Values estimated by a neural network for real and hypothetical materials (not calculations):

Calculations on La4Ga2Ag4RhSe9 [I222] with ML-r2SCAN+rVV10 yield a T_Debye of 222 K.
Calculations on Pd3Ga7 [C2/m] with ML-r2SCAN meta-GGA yield an interband part of Im ε(ω) at a photon energy of 1.5 eV of 36.
With ML-r2SCAN meta-GGA, we obtain for PdMn3Nb2 [P63/mmc] an interband part of Im ε(ω) at a photon energy of 1.5 eV of 37.
With ML-r2SCAN+rVV10, we obtain for the (100) facet of ordered Sc2Te2.5Se0.5 [C2/m] an azimuthally averaged tensile surface stress of 0.2 N/m.
Calculations on K2MoNaF8 [Cccm] with ML-r2SCAN+U shifted to the HSE06 gap yield an estimated E_onset − E_g of 2.61 eV.
Calculations on SnHg3Se2F6 [P-3m1] with ML-r2SCAN+rVV10 shifted to the HSE06 gap yield a threshold energy for direct absorption of 10 per micrometer of 4.6 eV.
Calculations on CsCdCl3 [Pm-3m] with ML-r2SCAN+rVV10 and r2SCAN yield a binding energy of the electron polaron of 60 meV.
Calculations on Na4BiTe10Pd9 [P21/m] with ML-r2SCAN meta-GGA yield an elastic stiffness C11 of 72 GPa.